Output of a DFT surrogate for materials that may not exist (not calculations):

crystal & functional & valence offset (film less substrate) [eV] \\
\hline
AgCu$_{2}$PS$_{4}$(110) on AlInP$_{2}$(100) [zincblende (110)] & ML-r2SCAN+rVV10 with HSE06 band edges & -0.12 \\